Estimates from a network trained on simulations for possibly hypothetical materials:

| compound | symmetry | functional | remark | result |
|---|---|---|---|---|
| Tl2Pb2S3 | C2/m, No. 12 | ML-r²SCAN+rVV10 | - | electron band mass 0.27 m0 |
| Co2Ga3 (0001) | P-3m1, No. 164 | an ML model of the study of adsorption in HSE06 (starting from r²SCAN's structures) | - | HSE06 adsorption energy of H -0.6 eV |
| Li3La4PtO9 | P63/mmc, No. 194 | ML-r2SCAN | - | hole eff. mass 9 m0 |
| Si(110) (Fd-3m) with a P2O5(100) (Pnma) overlayer | - | ML-r²SCAN+rVV10 | this method failed a lab check | work of separation (WoS) 0.3 J m⁻² |